Estimated by a model fitted to DFT

compound	functional	remark	work of separation [J/m²]
gallium oxide (11$\bar{2}$0) (corundum structure) covered by iridium(111)	ML-predicted r²SCAN+rVV10	this method failed a lab check: a work of adhesion's change between two substrates	1.8
Imm2 Cu2SnTe3(010) on P63/mmc Ta4AlC3(0001)	ML-predicted r²SCAN+rVV10	-	2.3